Surrogate-model predictions

monoclinic HfO2 in P21/c, Be_i-C_i pair | ML-estimated HSE06 | reaction energy gain for Be_i(+2) + C_i(0) → Be_i–C_i(+2): 0.81 eV